These calculated values have been blurred a little, so none is exact.

Question: For the N-vacancy pair (NO–VO) in zircon-type ZrSiO4, what is the transition level above valence band (-1/-3) in approximate DFT-HSE06? Answer: about 6.2 eV.
For C for Ge in the film (site 24, with 7 Ti as neighbours) at a contact of amorphous Ti0.50(Si,Ge)0.50 on Si0.5Ge0.5, wide sample 6, the approximate HSE06 with spin–orbit coupling segregation energy from the bulk is about -0.61 eV.
Turning to As substituting for Ge or Si at the interface of Ge grown on Si0.25Ge0.75(001) (1.59×10¹⁴ cm⁻²) (remark: the alloy is an ordered stand-in), the approximate DFT-HSE06 partition energy (inside Ge less inside Si0.25Ge0.75) amounts to about 0.06 eV.
With exchange and correlation described by approximate DFT-r2SCAN, the conduction band offset (Si0.75Ge0.25 less Si) for the Si0.75Ge0.25/Si(110) interface (remark: the alloy is an ordered stand-in) is -0.17 eV.
For the Cl-P pair (ClC–PSi) in 4H-silicon carbide, the binding energy (positive if they attract) (Cl_C(0) + P_Si(+1) → Cl_C–P_Si(+1)) at the approximate DFT-HSE06 level of theory is about 1.20 eV.
For a system consisting of the Hf–vacancy pair moving on the Y sublattice in rhombohedral yttrium oxyfluoride (R-3m, 2- charge state), the approximate DFT-HSE06 migration barrier (within the (0 0 1) plane) is about 3.12 eV.
The transition level above valence band (+2/+1) for Hf on Al's site next to Sr on La's site in rhombohedral LaAlO3 (R-3c), according to approximate PBE0, is about 0.4 eV.
For the C-vacancy pair (CO–VO) in alpha-quartz silica (P3221) (remark: C_O–v_O(-1) has rearranged away from the named sites), the binding energy (positive if they attract) (C_O(-1) + v_O(0) → C_O–v_O(-1)) at the approximate DFT-HSE06 level of theory is 1.65 eV.
Here the segregation energy per defect for the Ir Σ7(111) twist grain boundary with Cl substituted at the loose site is given by approximate r²SCAN (Ansatz, relaxing) as about -1.7 eV.
For WIr deposited on Si(111) (remark: this method failed its lab check), we find the approximate r²SCAN with HSE06 band edges electron barrier to be 0.92 eV.
Going by approximate DFT-HSE06, the migration barrier (in all three dimensions) for Co_i migration in zinc blende boron nitride (F-43m, 1+ charge state, unpaired electrons: 2) should be 2.38 eV.
At the approximate DFT-HSE06 level, the binding energy (positive if they attract) (Ga_Si(-1) + Ga_Si(-1) + h⁺ → Ga_Si–Ga_Si(-1)) for the Ga-Ga pair (GaSi–GaSi) in silicon (Si) is 0.1 eV.
For the Be-Be pair (BeAl–BeAl) in aluminum nitride (AlN), the approximate DFT-r2SCAN binding energy (positive if they attract) (Be_Al(-1) + Be_Al(-1) → Be_Al–Be_Al(-2)) is about -0.81 eV.
The hole barrier for a Ta2Ni(211)/B6P(10-11) stack (remark: this method failed a lab check: a barrier's change between two metals on one substrate), according to approximate r²SCAN+rVV10 with HSE06 band edges, is about 1.9 eV.
For a system consisting of the B-Mg pair (BN–MgB) in h-boron nitride, the approximate DFT-HSE06 binding energy (positive if they attract) (between neutral defects) is about 3.4 eV.
In approximate r²SCAN with HSE06 band edges, the hole barrier associated with PdGa5 deposited on 4H-SiC(000-1) (remark: this method failed its lab check) is 0.41 eV.
